Surrogate-model predictions

Within ML-estimated r2SCAN+rVV10, R-3c Ti2O3(0001) on Fm-3m Pt(111) is found to have an interfacial work of separation of 3.49 J/m2.
I4/mcm CoSn2(110) on Fm-3m TaN(100) was studied in ML-estimated r2SCAN+rVV10, where its interfacial work of separation equals 1.36 J/m2.
tetragonal KGa3(112) covered by tetragonal AuI(001) was studied in ML-estimated r2SCAN+rVV10, where its interfacial work of separation equals 0.4 J/m2.
Within ML-estimated r2SCAN+rVV10, rhombohedral RbLaSe2(10-14) covered by cubic Rb3AuO(110) is found to have an interfacial work of separation of 0.57 J/m2.
orthorhombic MgTi2O5(001) covered by orthorhombic ZrO2(100) was studied in ML-estimated r2SCAN+rVV10, where its interfacial work of separation equals 1.31 J/m2.
Within ML-estimated r2SCAN+rVV10, cubic BeTe(111)B covered by cubic Mo(110) (remark: this method failed a lab check: work of separation) is found to have an interfacial work of separation of 1.84 J/m2.
Within ML-estimated r2SCAN+rVV10, orthorhombic AgCuS(001) covered by hexagonal WS2(0001) is found to have an interfacial work of separation of 0.38 J/m2.
Within ML-estimated r2SCAN+rVV10, cubic Rb2TeCl6(100) covered by cubic TaN(100) (remark: this method failed a lab check: work of separation) is found to have an interfacial work of separation of 0.51 J/m2.